Machine-learning estimates, not calculations

P-6m2 MoP(0001) on P6/mmm AlB2(10-11) by surrogate r2SCAN+rVV10 -> interfacial work of separation 4.86 J/m²
Pd<sub>7</sub>Se<sub>4</sub>(100) (P2<sub>1</sub>2<sub>1</sub>2)/strontium(0001) (P6<sub>3</sub>/mmc) stack by surrogate r2SCAN+rVV10 -> interfacial work of separation 2.6 J/m²
P-421c Pd4Se(001) on Fm-3m Mg2Ge(111) by surrogate r2SCAN+rVV10 (remark: this method failed a lab check: work of separation) -> interfacial work of separation 3.01 J/m²
TiAl-terminated Ti<sub>3</sub>AlN(111) covered by strontium(001) by surrogate r2SCAN+rVV10 (remark: this method has passed no lab check, and failed one on pairs that react) -> interfacial work of separation 1.63 J/m²
Cmcm TaB(010) on P-3m1 Co2AlSi2(0001) by surrogate r2SCAN+rVV10 -> interfacial work of separation 4.81 J/m²
zirconium oxysulfide (100) (P2<sub>1</sub>3)/cuprous chromite (1-102) (R-3m) stack by surrogate r2SCAN+rVV10 -> interfacial work of separation 1.49 J/m²
copper niobium selenide (110) (P-43m)/lanthanum tantalate (100) (P2<sub>1</sub>/c) stack by surrogate r2SCAN+rVV10 -> interfacial work of separation 0.76 J/m²
Nb<sub>3</sub>Au(111) (Pm-3n)/CaZn<sub>2</sub>As<sub>2</sub>(0001) (P-3m1) stack by surrogate r2SCAN+rVV10 (remark: this method failed a lab check: work of separation) -> interfacial work of separation 2.8 J/m²